Crystal & Symmetry & System & Method & Remark & Result \\
\hline
amorphous Al0.25Sb0.24Te0.1Se0.41 & - & - & ML-r2SCAN+rVV10 & a learned potential made the glass & Young's modulus 30.8 GPa \\
MoSb2O6 & P-1 & - & ML-r2SCAN, quasi-harmonic to first order & - & mean linear thermal expansion at 300 K by r2SCAN 12.3 10⁻⁶/K \\
PbHf0.25Ge0.75O3/KTaO3 heterostructure, coherently strained to (001)-oriented Sr0.5Pb0.5Sn0.25Ti0.75O3 & - & - & an ML model of a dielectric-dependent hybrid + SOC & this method failed a lab check & electron barrier from the first layer into the second -0.10 eV \\
amorphous Si0.72Hf0.15Na0.13O1.805 & - & - & ML-r²SCAN & a learned potential made the glass & static dielectric constant 5.79 \\
Rb2Sr3Ca6Ga2F24 & P21/c & at 300 K & ML-r²SCAN & - & isotopically pure lattice thermal conductivity 1.13 W/(m K) \\
BaMn3O14V4 & P2_1/c, monoclinic & - & ML-r2SCAN+U and HSE06 & - & electronic permittivity 4.09 \\
O12P3SbZr & R3c, rhombohedral & - & ML-r²SCAN & without LO-TO splitting & highest zone-center phonon frequency 1290 cm⁻¹ \\
monoclinic Nb6C5(11-1)/B3 BeTe(110) Schottky contact & - & - & ML-r2SCAN+rVV10 with HSE06 band edges & this method failed a lab check & electron barrier 1.37 eV \\
AsCa2NZn & P4/mmm, tetragonal & - & ML-r²SCAN & - & shear modulus 57 GPa \\
In0.1875Ga0.8125Sb/In0.4375Al0.5625As0.75Sb0.25 heterostructure, coherently strained to (001)-oriented InAs & - & - & ML-HSE06 + SOC & this method failed a lab check & hole barrier from the first layer into the second 0.67 eV \\
Zr2AsSe2 in bilayer form & - & - & ML-r2SCAN+rVV10 & this method failed a lab check & work of separation 0.343 J/m² \\
amorphous Hf0.59La0.18Ti0.16Al0.07O1.875 & - & - & ML-r2SCAN+rVV10 & a learned potential made the glass & formation energy -3.66 eV/atom \\
scandium vanadium oxide (ScVO4) & I4_1/a, tetragonal & Sc/V site exchange, charge: 0 & ML-r²SCAN & - & energy to exchange two nearby atoms 3.08 eV \\
amorphous scandium magnesium oxynitride (Mg/(Sc+Mg) = 0.22, N/(N+O) = 0.23) & - & - & ML-r²SCAN & a learned potential made the glass & formation energy -2.81 eV/atom \\
Al0.375Ga0.625P0.4375Sb0.5625/AlAs0.3125Sb0.6875 heterostructure, coherently strained to (001)-oriented InP & - & - & ML-HSE06 + SOC & this method failed a lab check & hole barrier from the first layer into the second 0.01 eV \\
amorphous Al0.57Y0.19Si0.14B0.1O1.57 & - & - & ML-r2SCAN with HSE06's shift & a learned potential made the glass; this method failed a lab check & predicted Tauc gap 6.17 eV \\